bilayer NaB(OH)₄ | ML-r2SCAN+rVV10 (remark: this method failed a lab check) | work of separation 0.563 J/m²
bilayer AuI | ML-r2SCAN+rVV10 (remark: this method failed a lab check) | work of separation 0.262 J/m²